# Surrogate-model predictions for known or invented materials

We ran ML-r2SCAN+rVV10 on Ni<sub>3</sub>Zn<sub>12</sub>AlSeF<sub>31</sub> [#1] and found that its G-modulus is 34 GPa. When TiPdGe on top of Ga<sub>2</sub>AsP(110) is calculated with ML-r²SCAN, the interface energy E<sub>int</sub> is 0.8 J m-2. When the (101) surface of LaF4 [I41/amd] (from the bulk band edges) is calculated with ML-HSE06, the ionisation energy is 10.3 eV. When Rb<sub>2</sub>Ge<sub>2</sub>Se<sub>5</sub> [#15] is calculated with ML-r2SCAN+rVV10, the electron effective mass is 0.7 m0. We ran ML-r²SCAN on NaGeO [#63] and found that its E<sub>form</sub> is -1.2 eV/atom. We ran ML-r2SCAN+rVV10 with HSE06 band edges on P63mc ZnO(0001)B on Fd-3m C(111), fit 2 and found that its valence band discontinuity ΔE<sub>v</sub> (positive if higher in the film) is -0.1 eV. When Zr<sub>2</sub>GeC [#194] is calculated with ML-PBEsol, the predicted bandgap energy is 0.0 eV. When the HfCuSnAs(001) surface [#129] is calculated with ML-r²SCAN, the surface energy is 0.9 J m-2. We ran ML-r²SCAN on Ba7V4O17 [R-3m] and found that its hole effective mass is 8 m0. When LaRu2 on ZnO(0001) is calculated with ML-r²SCAN, the interface energy E<sub>int</sub> is -4.5 J m-2. When a hexagonal Ti(0001)/cubic TiN(100) junction is calculated with ML-r2SCAN+rVV10 (remark: this method failed a lab check), the interface separation energy is 3.5 J m-2. When amorphous SiO<sub>0.8</sub>N<sub>0.8</sub> on 4H-SiC is calculated with ML-r2SCAN with hybrid band edges (remark: a learned potential made the glass; this method failed a lab check), the CBO (insulator relative to the semiconductor) is 2.3 eV. We ran ML-r2SCAN+rVV10 on a-Ta-Y-Al-O (cation ratio Ta:Y:Al = 56:24:20) (remark: a learned potential made the glass) and found that its elastic modulus is 105 GPa. When an orthorhombic PtGe<sub>2</sub>(110)/orthorhombic PtF<sub>4</sub>(100) junction, lattice match 2 is calculated with ML-r2SCAN+rVV10 (remark: this method failed a lab check), the interface separation energy is 2.2 J m-2. When Ba<sub>2</sub>HgO<sub>2</sub>Cl<sub>2</sub> [#12] is calculated with ML-r²SCAN, the G-modulus is 16 GPa. We ran an ML model of a dielectric-dependent hybrid + SOC on KNbO3/SrHfO3 on KTaO3(001) (remark: this method failed a lab check) and found that its valence band discontinuity ΔE<sub>v</sub> (positive if higher in the first layer) is 0.4 eV.